These calculated values have been blurred a little, so none is exact

[approximate HSE06] sapphire (Al2O3), hafnium substituting for aluminum paired with an aluminum vacancy: -1/-2 ionization level above the VBM = 1.57 eV
[approximate HSE06] rutile TiO2 (space group P42/mnm), V_O vacancy (remark: sensitive to the host's soft mode): location of ε(+2/+1) above the valence band edge = 2.93 eV
[approximate HSE06] fluorite CaF2, Na_Ca substitutional defect immediately neighbouring O at a site normally held by F (remark: the host may rearrange around Na_Ca–O_F(+1); the host may rearrange around Na_Ca–O_F(0)): transition level above valence band (+1/0) = 1.78 eV
[approximate HSE06] wurtzite AlN, Be on the Al sublattice with a single Al vacancy as its nearest neighbour (remark: Be_Al–v_Al(-4) may not be converged; Be_Al–v_Al can rearrange into a lower defect): E(-3/-4) − E_VBM = 3.12 eV
[approximate HSE06] wurtzite GaN (space group P63mc), nearest-neighbor pair of a F interstitial and a Li atom occupying a Ga site (remark: Li_Ga–F_i(0) can rearrange into a lower defect; Li_Ga–F_i can rearrange into a lower defect): 0/-1 thermodynamic level (from VBM) = 1.17 eV
[approximate HSE06] beta-Ga2O3, N on O's site next to S on O's site: transition level above valence band (+1/-1) = 2.54 eV
[approximate HSE06] HfZrO4 (space group Pc), Sc at a Hf site paired with Sr in place of one Hf atom, an ordered alloy: E(-1/-3) − E_VBM = 1.5 eV
[approximate HSE] 4H-SiC, complex formed by vanadium replacing Si and F replacing C (remark: F_C–vanadium_Si(+4) may not be converged): ε(3+/4+) − Ev = -0.12 eV
[approximate HSE06] low quartz (SiO2), C_O-Ga_Si pair (remark: C_O–Ga_Si can rearrange into a lower defect): ε(-1/-2) referenced to the valence band edge = 5.89 eV
[approximate HSE06] rutile SnO2 (space group P42/mnm), complex of gallium in place of one tin atom and niobium substituting for tin: E(+1/0) − E_VBM = 0.69 eV
[approximate HSE06] bixbyite In2O3, Zn_In-F_i complex (remark: Zn_In–F_i(0) can rearrange into a lower defect; the host may rearrange around Zn_In–F_i(0); Zn_In–F_i can rearrange into a lower defect): 0/-1 thermodynamic level (from VBM) = 0.9 eV
[approximate HSE06] polar orthorhombic HfO2, C_O-V_O complex: E(+2/0) − E_VBM = 2.74 eV